{"compound": "CrH2PO3", "space_group": "Pna21", "method": "ML-r2SCAN", "vibrational free energy F_vib at T = 100 K [meV per atom]": 138.4}
{"compound": "ordered Zr₀.₅Ti₁.₅Al", "space_group": "P4/mmm", "method": "ML-r2SCAN", "Fermi-surface rms average of vF [×10⁵ m/s]": 2.54}
{"compound": "F6 Si2 Tl1", "space_group": "Fd3̄m", "method": "ML-r2SCAN+U", "vl [km s⁻¹]": 3.09}
{"compound": "Mg2 P4 Si1 Sn1", "space_group": "I4̄", "system": "Sb at the Sn position (Sb(Sn))", "method": "ML-DD-RSH-CAM", "remark": "further charges may be stable", "(0/-) CTL below the CBM [eV]": 0.29}